Machine-learning estimates, not calculations

Within surrogate r²SCAN+rVV10, a tin tungstate (010)/strontium orthovanadate (0001) junction is found to have a work of separation (WoS) of 0.63 J/m².

Within surrogate r²SCAN+rVV10, R-3m TlErS2(0001) on P-3m1 Sm2O2S(0001) is found to have a work of separation (WoS) of 0.23 J/m².

the Ca-terminated calcium titanate (010) (orthorhombic perovskite type)/iridium(001) interface was studied in surrogate r²SCAN+rVV10 (remark: this method failed a lab check: a work of adhesion's change between two substrates), where its interfacial cleavage energy equals 1.82 J/m².

a Sr4P2O(001)/cubic carbon(110) junction was studied in surrogate r²SCAN+rVV10, where its work of separation (WoS) equals 1.06 J/m².

Within surrogate r²SCAN+rVV10, a copper(111)/ScNi2(111) junction is found to have a work of separation (WoS) of 3.94 J/m².

Within surrogate r²SCAN+rVV10, Fd-3m LaNi2(111) on F-43m AlSb(111)A (remark: this method failed a lab check: work of separation) is found to have a work of separation (WoS) of 2.09 J/m².

Within surrogate r²SCAN+rVV10, a Mo5Ge3(110)/HoRh(111) junction is found to have a work of separation (WoS) of 3.65 J/m².

Within surrogate r²SCAN+rVV10, a SrTl(110)/copper gallium diselenide (103) junction (remark: this method failed a lab check: work of separation) is found to have a work of separation (WoS) of 1.36 J/m².

Within surrogate r²SCAN+rVV10, a LaPb3(111)/hafnium carbide (100) junction is found to have a work of separation (WoS) of 1.3 J/m².

Within surrogate r²SCAN+rVV10, a copper(100)/ScPt3(100) junction is found to have a work of separation (WoS) of 3.6 J/m².

a magnesium cyanamide (01-12)/Ba2ZnAs2(110) junction was studied in surrogate r²SCAN+rVV10, where its work of separation (WoS) equals 0.38 J/m².

Fm-3m Ir(110) on Fd-3m La2Hf2O7(110) was studied in surrogate r²SCAN+rVV10 (remark: this method failed a lab check: work of separation), where its work of separation (WoS) equals 1.51 J/m².